Task: estimate the ML-r²SCAN+rVV10 result for C21H16O3 (space group P2_1).
Answer: volume 9.22 Å³ per atom

Task: estimate the ML-r²SCAN+rVV10 result for ordered Hg0.8Zn0.2Se (space group P3m1).
Answer: volume 27.6 Å³ per atom

Q: What does ML-r2SCAN meta-GGA give for Ge3Mg3PdRu2 (space group P-62m)?
A: The volume is 15.6 Å³ per atom.

Task: estimate the ML-r2SCAN meta-GGA result for Lu2SrB4O10 (space group P1).
Answer: volume 10.9 Å³ per atom

Task: estimate the ML-r2SCAN meta-GGA result for TiNb3Mo4 (space group Pmmm).
Answer: volume 16.4 Å³ per atom

Task: estimate the ML-r2SCAN meta-GGA result for BO3SbSr3 (space group P6_3/mmc).
Answer: volume 20.9 Å³ per atom

Q: What does ML-DFT (PBEsol) give for Ni3Al2Si2 (space group P63/mmc)?
A: The volume is 12.5 Å³ per atom.

Task: estimate the ML-r2SCAN meta-GGA result for AlCo2Y6 (space group Immm).
Answer: volume 25.0 Å³ per atom